In place of calculations or measurements, all entries below give a machine-learned model's estimate of what the named method would yield. Some random noise has been added.

This section concerns Li at an interstitial site at the interface of ZrNi2Si2 on Si(001) (remark: an idealized interface), whose segregation energy (minimum dopant energy over interface sites minus its energy within the semiconductor) in estimated r2SCAN is about -0.5 eV.
Our estimated HSE06 estimate of the pair dissociation energy (energy needed to split the neutral pair into isolated neutral defects) for bixbyite Sc2O3 containing substitutional Zn on the Sc site and the B-on-Sc substitution as nearest neighbours is 0.74 eV.
The estimated HSE06 functional places the neutral complex binding energy for the Re_Ge substitutional defect paired with one Ni atom in an interstitial position at nearest-neighbour distance in SiGe at 1.8 eV.
The estimated HSE06 data give the pair dissociation energy (energy needed to split the neutral pair into isolated neutral defects) for a single Zn atom replacing Si in the first coordination shell of the Sc_Si substitutional defect in Si (Fd-3m) as 1.5 eV.
Method: estimated r2SCAN; property: minimum segregation energy (interface minus semiconductor interior, at the most favourable site); structure: the As-on-Si substitution at the junction of YRh (relaxed from COD 2310893) and Si(001) (remark: an idealized interface); value: about -0.4 eV.
